Machine-learning estimates, not calculations

The As_O-Sr_Hf complex in polar orthorhombic HfO2 (space group Pca21) was studied in estimated HSE06, where its E_b (positive means attraction) for As_O[+5] + Sr_Hf[-2] → (As_O–Sr_Hf)[+3] equals 2.76 eV. Within ML-predicted HSE06, the C_O-V_O complex in A-type La2O3 is found to have an E_b (positive means attraction) for C_O[-2] + V_O[+2] → (C_O–V_O)[0] of 1.19 eV. Ba on Hf's site next to Mg on Hf's site in HfZrO4 (space group Pc) (an ordered alloy) was studied in ML-estimated HSE06, where its E_b (positive means attraction) for neutral defects equals 1.82 eV. Within surrogate HSE06, Mo on Zn's site next to interstitial Zn in wurtzite ZnO (space group P63mc) is found to have an E_b (positive means attraction) for neutral defects of 0.19 eV. The Al_Zr-Si_Zr complex in monoclinic ZrO2 was studied in ML-HSE06, where its E_b (positive means attraction) for Al_Zr[0] + Si_Zr[0] → (Al_Zr–Si_Zr)[0] equals 0.79 eV. Interstitial C next to interstitial Mn in diamond cubic Si (space group Fd-3m) was studied in ML-HSE06, where its E_b (positive means attraction) for C_i[0] + Mn_i[+1] → (C_i–Mn_i)[+1] equals 2.13 eV. Within ML-predicted HSE06, the Re_Ga-Zr_Ga complex in gallium nitride GaN is found to have an E_b (positive means attraction) for Re_Ga[+2] + Zr_Ga[+1] → (Re_Ga–Zr_Ga)[+3] of -0.73 eV. Within estimated HSE06, the Be_Al-Si_Al complex in sapphire (Al2O3) is found to have an E_b (positive means attraction) for E_F = E_v + E_g/2 of 0.64 eV. The Mg_Al-Li_i complex in rhombohedral perovskite LaAlO3 was studied in ML-predicted HSE06, where its E_b (positive means attraction) for Mg_Al[+1] + Li_i[+1] → (Mg_Al–Li_i)[+2] equals 0.11 eV. The V_Mo-Fe_i complex in 2H-MoS2 was studied in ML-predicted HSE06, where its E_b (positive means attraction) for neutral defects equals 3.51 eV. Within ML-estimated HSE06, the B_Ti-Fe_Ti complex in antiferrodistortive SrTiO3 is found to have an E_b (positive means attraction) for B_Ti[-1] + Fe_Ti[0] → (B_Ti–Fe_Ti)[-1] of 0.1 eV. Within ML-predicted HSE06, Fe on Ga's site next to Si on Ga's site in beta-Ga2O3 (space group C2/m) is found to have an E_b (positive means attraction) for Fe_Ga[-1] + Si_Ga[+1] → (Fe_Ga–Si_Ga)[0] of 0.47 eV. Within ML-estimated HSE06, the B_Si-Be_i complex in hafnon (HfSiO4) is found to have an E_b (positive means attraction) for neutral defects of 4.26 eV. Interstitial Co next to interstitial N in wurtzite AlN (space group P63mc) was studied in ML-estimated HSE06, where its E_b (positive means attraction) for neutral defects equals 3.59 eV. The C_O-C_Ti complex in anatase TiO2 was studied in ML-HSE06, where its E_b (positive means attraction) for neutral defects equals 2.51 eV. Within ML-predicted HSE06, the Ca_B-O_N complex in c-BN is found to have an E_b (positive means attraction) for neutral defects of 6.78 eV. Within ML-predicted HSE06, the S_N-S_N complex in beta-Si3N4 (space group P63/m) is found to have an E_b (positive means attraction) for S_N[-1] + S_N[-1] → (S_N–S_N)[-2] of 0.5 eV. The B_C-N_Si complex in zinc-blende SiC was studied in estimated HSE06, where its E_b (positive means attraction) for B_C[0] + N_Si[+1] → (B_C–N_Si)[+1] equals 1.61 eV. Within surrogate HSE06, the Zn_In-V_O complex in bixbyite In2O3 (space group Ia-3) is found to have an E_b (positive means attraction) for Zn_In[-1] + V_O[+2] → (Zn_In–V_O)[+1] of 1.44 eV. Within ML-estimated HSE06, the S_O-F_i complex in magnesium oxide MgO is found to have an E_b (positive means attraction) for neutral defects of 0.88 eV. As on O's site next to a vacancy of Si in ZrSiO4 (space group I41/amd) was studied in ML-predicted HSE06, where its E_b (positive means attraction) for As_O[-1] + V_Si[-1] → (As_O–V_Si)[-2] equals 5.04 eV. Within ML-HSE06, the Li_In-Mg_In complex in monoclinic indium gallium zinc oxide InGaZnO4 (space group P2/m) (ordered arrangement of the alloy atoms) is found to have an E_b (positive means attraction) for Li_In[0] + Mg_In[-1] → (Li_In–Mg_In)[-1] of 0.29 eV. The Hf_In-Nb_In complex in indium phosphide InP was studied in estimated HSE06, where its E_b (positive means attraction) for Hf_In[+1] + Nb_In[+1] → (Hf_In–Nb_In)[+2] equals -0.23 eV. The Sn_C-N_i complex in cubic diamond (C) was studied in ML-predicted HSE06, where its E_b (positive means attraction) for Sn_C[0] + N_i[+1] → (Sn_C–N_i)[+1] equals 1.13 eV.